Machine-learning estimates, not calculations

crystal  method  remark  result
WB₂(0001) (P6₃/mmc) grown on CdF₂(111) (Fm3̄m)  estimated r2SCAN+rVV10  this method failed a lab check: work of separation  work per unit area to separate the interface into two free surfaces 1.49 J m-2
Ni₃Sn₄(001) (C2/m) grown on TiB(001) (Pnma)  estimated r2SCAN+rVV10  -  work per unit area to separate the interface into two free surfaces 3.37 J m-2
V₃Si(100) (Pm3̄n) grown on ThGe(100) (Fm3̄m)  estimated r2SCAN+rVV10  -  work per unit area to separate the interface into two free surfaces 2.66 J m-2
Ti₉Se₂(100) (Pbam) grown on YSi₂(112̄0) (P6/mmm)  estimated r2SCAN+rVV10  -  work per unit area to separate the interface into two free surfaces 2.94 J m-2
Os(101̄1) (P6₃/mmc) grown on Ta₂B(211) (I4/mcm)  estimated r2SCAN+rVV10  -  work per unit area to separate the interface into two free surfaces 6.22 J m-2
Ti₂C(100) (Fd3̄m) grown on PbSe(100) (Fm3̄m)  estimated r2SCAN+rVV10  this method failed a lab check: work of separation  work per unit area to separate the interface into two free surfaces 2.22 J m-2
P4/mmm SrNb4O6(001) on P212121 BaGeO3(001)  estimated r2SCAN+rVV10  this method failed a lab check: work of separation  work per unit area to separate the interface into two free surfaces 0.99 J m-2
Nb₃B₄(001) (Immm) grown on BaTe₂(101) (I4/mcm)  estimated r2SCAN+rVV10  this method failed a lab check: work of separation  work per unit area to separate the interface into two free surfaces 2.5 J m-2
YSb(100) (Fm3̄m) grown on Rb₂Te(111) (Fm3̄m)  estimated r2SCAN+rVV10  this method failed a lab check: work of separation  work per unit area to separate the interface into two free surfaces 0.21 J m-2
Cu₃Au(111) coating on tugarinovite-structured WO₂(111)  estimated r2SCAN+rVV10  this method has passed no lab check, and failed one on pairs that react  reversible work per unit area to separate the interface into two free surfaces 1.83 J m-2
Cmc21 Bi2GeO5(110) on P4/nmm WO3(001)  estimated r2SCAN+rVV10  -  work per unit area to separate the interface into two free surfaces 0.34 J m-2
HoTl(111) (Pm3̄m) grown on MgBr₂(0001) (P3̄m1)  estimated r2SCAN+rVV10  this method failed a lab check: work of separation  work per unit area to separate the interface into two free surfaces 0.46 J m-2
CaGeN₂(110) (I4̄2d) grown on GdNbO₄(010) (C2/c)  estimated r2SCAN+rVV10  -  work per unit area to separate the interface into two free surfaces 1.29 J m-2
Ce(001) on CaMoO4(001) (scheelite structure)  estimated r2SCAN+rVV10  this method failed a lab check: a work of adhesion's change between two substrates  reversible work per unit area to separate the interface into two free surfaces 2.15 J m-2
Cs₂GeF₆(111) (Fm3̄m) grown on BaS(100) (Fm3̄m)  estimated r2SCAN+rVV10  -  work per unit area to separate the interface into two free surfaces 0.23 J m-2
AgGaSe₂(110) (I4̄2d) grown on CaO(100) (Fm3̄m)  estimated r2SCAN+rVV10  -  work per unit area to separate the interface into two free surfaces 0.53 J m-2
Cu₃Au(111) coating on Al-terminated γ-LiAlO2-structured LiAlO₂(101)  estimated r2SCAN+rVV10  this method failed a lab check: a work of adhesion's change between two substrates  reversible work per unit area to separate the interface into two free surfaces 1.15 J m-2
P4/mmm FePt(101) on Cmce Bi2TeO6(010)  estimated r2SCAN+rVV10  this method failed a lab check: work of separation  work per unit area to separate the interface into two free surfaces 1.39 J m-2
V₈N(110) (P4₂/mnm) grown on Mo₂N(001) (I4₁/amd)  estimated r2SCAN+rVV10  -  work per unit area to separate the interface into two free surfaces 5.16 J m-2
R-3m Sb2Te2Se(0001) on R-3m CsICl2(01-12)  estimated r2SCAN+rVV10  -  work per unit area to separate the interface into two free surfaces 0.16 J m-2
Os(0001) on Sc-ended ScB2(0001) (aluminium diboride structure)  estimated r2SCAN+rVV10  this method has passed no lab check, and failed one on pairs that react  reversible work per unit area to separate the interface into two free surfaces 4.68 J m-2
TeO₂(100) (P4₁2₁2) grown on PbTe(111) (Fm3̄m)  estimated r2SCAN+rVV10  -  work per unit area to separate the interface into two free surfaces 0.8 J m-2
V₂B₃(010) (Cmcm) grown on HfC(100) (Fm3̄m)  estimated r2SCAN+rVV10  -  work per unit area to separate the interface into two free surfaces 3.82 J m-2
ZrO₂(110) (Fm3̄m) grown on PtS(101) (P4₂/mmc)  estimated r2SCAN+rVV10  -  work per unit area to separate the interface into two free surfaces 0.74 J m-2